# Learned estimates of DFT results for real and hypothetical materials (not simulated directly)

According to ML-r2SCAN with HSE06 band edges, Se vacancy in AgBi2InSe5 [Cmc21] (in the growth that favours it most) (remark: further charges may be stable) has an energy of formation for net charge -1 with the electron chemical potential at the VBM of 2.20 eV.

According to ML-r²SCAN, La4MgIn3 [I4/mmm] has a reflectivity (633 nm) of 57.7 %.

According to ML-r²SCAN, Ti5MoIn2 intermetallic [I4/mmm, #139] has a Fermi-level density of states g(E_F) in the presence of SOC of 0.628 per eV per atom.

According to ML-r2SCAN shifted to the HSE06 gap + SOC, ThPoO [P4/nmm, #129] has a direct optical absorption onset E_onset at 10 μm⁻¹ of 1.90 eV.